AlP (001) with a Ti2Ga overlayer / ML-r2SCAN with HSE06 band edges (remark: this method failed a lab check) / hole barrier 1.77 eV
6H-SiC (0001) with a Ho overlayer / ML-r2SCAN with HSE06 band edges (remark: this method failed a lab check; 4f levels left out) / hole barrier 1.91 eV
ZnS (001) with a Ta2Ni overlayer / ML-r2SCAN with HSE06 band edges (remark: this method failed a lab check) / hole barrier 2.17 eV
AlAs (110) with an Y5Sn3 overlayer / ML-r2SCAN with HSE06 band edges (remark: this method failed a lab check) / hole barrier 1.43 eV
4H-SiC (0001) with a HfGe overlayer / ML-r2SCAN with HSE06 band edges (remark: this method failed a lab check) / hole barrier 2.05 eV
c-BN (001) with a Fe5Si3 overlayer / ML-r2SCAN with HSE06 band edges (remark: this method failed a lab check) / hole barrier 2.71 eV
GaN (0001) with a FeSn overlayer / ML-r2SCAN with HSE06 band edges (remark: this method failed a lab check) / hole barrier 2.34 eV
6H-SiC (0001) with an YIr overlayer / ML-r2SCAN with HSE06 band edges (remark: this method failed a lab check) / hole barrier 1.80 eV
3C-SiC (001) with a NiZn overlayer / ML-r2SCAN with HSE06 band edges (remark: this method failed a lab check) / hole barrier 1.59 eV
AlGaAs2 (110) with a Rh2Si overlayer / ML-r2SCAN with HSE06 band edges (remark: this method failed a lab check) / hole barrier 0.85 eV
diamond (001) with a Sc2Sb overlayer / ML-r2SCAN with HSE06 band edges (remark: this method failed a lab check) / hole barrier 1.32 eV
6H-SiC (000-1) with a Zr2Rh overlayer / ML-r2SCAN with HSE06 band edges (remark: this method failed a lab check) / hole barrier 1.69 eV
Ge (110) with a Hf5Sn3 overlayer / ML-r2SCAN with HSE06 band edges (remark: this method failed a lab check) / hole barrier 0.11 eV
RhGe on β-Ga2O3(001) / ML-r2SCAN with HSE06 band edges (remark: this method failed a lab check) / hole barrier 3.26 eV
ZnO (000-1) with a Eu overlayer / ML-r2SCAN with HSE06 band edges (remark: this method failed a lab check) / hole barrier 2.55 eV
c-BN (001) with a MoN overlayer / ML-r2SCAN with HSE06 band edges (remark: this method failed a lab check) / hole barrier 1.99 eV